A fitted model's guesses for materials that may not exist (not first-principles results)

We ran ML-r2SCAN meta-GGA on Sr2Mg5Zn12 in No. 166 and found that its absorption of a small sphere in water (700 to 1350 nm) is 2.67 μm²/μm³.